La2YNb2SbO12 (C2/c) was studied in ML-HSEsol, where its electronic dielectric constant equals 4.05.
Within ML-HSE06, NaMgAlF6 (P321) is found to have an electronic dielectric constant of 1.86.
Within ML-HSE06, Sr3MgWO6 (R-3c) is found to have an electronic dielectric constant of 4.10.
Within ML-r2SCAN, Cs2MgSiS4 (Fddd) is found to have an electronic part of the relative permittivity at the r²SCAN level of 3.32.
C17H15NO4S (P-1) was studied in ML-r2SCAN, where its electronic part of the relative permittivity at the r²SCAN level equals 2.97.
Within ML-r2SCANh, Ag3SbS4 (Pmn2_1) is found to have an electronic dielectric constant of 6.75.
Within ML-HSE06, MgBeCdHgSe4 (P-1) is found to have an electronic dielectric constant of 6.10.
Within ML-r2SCAN, Li5BiTe (P6_3/mmc) is found to have an electronic part of the relative permittivity at the r²SCAN level of 6.84.
Within ML-HSE06, Tl3ErV2O8 (C2/m) is found to have an electronic dielectric constant of 4.36.
Within ML-r2SCAN, PdGeS (Pca2_1) is found to have an electronic part of the relative permittivity at the r²SCAN level of 22.6.
Within ML-HSE06, BaSrVSe4 (R3) is found to have an electronic dielectric constant of 5.96.
LiBaAs (P4/nmm) was studied in ML-r2SCAN, where its electronic part of the relative permittivity at the r²SCAN level equals 8.1.
Ba3Hf2Al6SnSe18 (P1) was studied in ML-r2SCANh, where its electronic dielectric constant equals 5.49.
AgCa6AlSn8(BO3)16 (R-3) was studied in ML-r2SCAN, where its electronic part of the relative permittivity at the r²SCAN level equals 3.14.
Within ML-r2SCAN+U and HSE06, CsRh(SO4)2 (P-3) is found to have an electronic dielectric constant of 2.87.
Within ML-HSE06, on the structure from r2SCAN+U+rVV10, Mg2Ta2CoCu2O11 (C2/c) is found to have an electronic dielectric constant of 5.17.
Li2Nd7In7O22 (R-3m) was studied in ML-r2SCAN+U and HSE06, where its electronic dielectric constant equals 3.98.
Within ML-HSE06, MgNi3V2O8(OH)2 (R-3m) is found to have an electronic dielectric constant of 3.80.
Within ML-r2SCAN and r2SCAN+rVV10, ordered Al0.5In0.5Ga2AsSe1.5S1.5 (P-1) is found to have an electronic dielectric constant of 6.88.
Within ML-HSE06, ordered SnSe0.25S0.75 (R3) is found to have an electronic dielectric constant of 10.4.
Within ML-r2SCAN, LaAsO4 (P21/m) is found to have an electronic part of the relative permittivity at the r²SCAN level of 3.43.
Within ML-r2SCAN, C5H4ClN3O2 (Pnma) is found to have an electronic part of the relative permittivity at the r²SCAN level of 3.01.
Within ML-HSE06, Rh2Mo3O12 (R-3) is found to have an electronic dielectric constant of 4.39.
KBa7Fe2Ru3Nb3O24 (R3m) was studied in ML-PBEsol+U, where its electronic dielectric constant equals 7.98.